ML-HSE06 predicts that P on Al's site in InAl2P3 (space group Cc) (remark: further charges may be stable) has a transition level above valence band (+1/0) of 1.49 eV.
ML-r2SCAN predicts that Zn solute in Al at 750 K has a free energy of segregation to grain boundaries of -0.16 eV.
ML-r²SCAN+rVV10 predicts that the (0001) surface of Sc4V2Cl3 (space group P-3m1) has a work function of 4.01 eV.
ML-r²SCAN+rVV10 predicts that the CaS₃Zr(100) surface (space group Pnma, #62) has a surface energy of 0.80 J/m².
ML-r²SCAN+U predicts that the Ca₃O₈Sr₂(101) surface (space group C2/m, #12) (from the bulk band edges) has an ionization potential of 4.49 eV.
ML-r²SCAN+rVV10 with HSE06 band edges gives single-layer BiOI/W(111) (remark: this method failed a lab check) an electron barrier of -0.68 eV.
ML-r²SCAN+rVV10 predicts that Ba₃STe₂ (space group Cc, #9) has a mean lattice thermal conductivity with one isotope of each element at 300 K by the Boltzmann equation in r2SCAN of 1.30 W/(m K).
ML-r²SCAN+rVV10 with HSE06 band edges gives Ni(111) on InTaO4(010) (wolframite structure) an electron barrier of 1.87 eV.
ML-r2SCAN predicts that Ho2Ti3Ge (space group Pmm2) has a shear modulus of 45.8 GPa.
ML-r2SCAN gives a Zr₃Cu₄Si₂/4H-SiC(0001) stack an interface energy of 1.07 J/m².
ML-r²SCAN+rVV10 with HSE06 band edges gives Ni(111) [Fm3̄m] deposited on MgV₂O₆(001) [C2/m] (remark: this method failed a lab check) an electron barrier of 0.71 eV.
ML-r2SCAN gives Mg₂O₁₃Ta₂V₃Yb (space group P6₃/m, #176) a bulk modulus of 168 GPa.
ML-PBEsol predicts that La2IrSi3 (space group P6/mmm) has a resistivity at 300 K of 51 μΩ cm.
an ML model of the study of a defect (r²SCAN, against HSE06's band edges) gives H in an interstitial position (Hᵢ) in BeCd₃O₄ (space group P4̄3m, #215) (remark: further charges may be stable) a defect's formation energy in mid-gap, under the growth that favours it of -0.48 eV.
ML-r2SCAN predicts that ordered CuS₀.₅Se₁.₅ (space group Fdd2, #43) has a plasma frequency of 2.42 eV.
ML-HSE06+SOC predicts that the AlSb₀.₈₁₂₅P₀.₁₈₇₅/GaSb interface (substrate: In₀.₀₆₂₅Ga₀.₉₃₇₅Sb(001)) (remark: this method failed a lab check) has an electron barrier from the first layer into the second of -0.20 eV.
ML-r²SCAN+rVV10 on a learned potential's paths gives Sb migration by the vacancy mechanism in Sb2Te3 (space group R-3m) (charge: 3, path: the easiest) a migration barrier of 1.22 eV.
ML-r²SCAN+rVV10 gives NbAs₂(001) [C2/m] on a ScRh₃(111) [Pm3̄m] substrate (remark: this method failed a lab check) a work of separation of 3.78 J/m².
ML-r²SCAN with HSE06's shift predicts that a-In–Sb–Se (30 at.% In, 14 at.% Sb and 56 at.% Se) (remark: a learned potential made the glass; this method failed a lab check) has an estimated Tauc gap of 1.22 eV.
ML-r2SCAN gives Sr2Pd6H (space group Fm-3m) a bulk modulus of 103 GPa.
ML-r2SCAN predicts that the Er₂Mo₃Ta₄V₂₄(101) surface (space group Pbcm, #57) has a surface energy of 2.39 J/m².
ML-r2SCAN predicts that the Li₂MgO₄Rh(111) surface (space group P2/m, #10) has a work function of 4.71 eV.
ML-r2SCAN gives AtGa₂O₆ (space group P4₂/mnm, #136) an estimated band gap of 0.00 eV.
ML-r2SCAN predicts that the AuCo₂MoY₃(12̄1) surface (space group P1, #1) has a work function of 3.40 eV.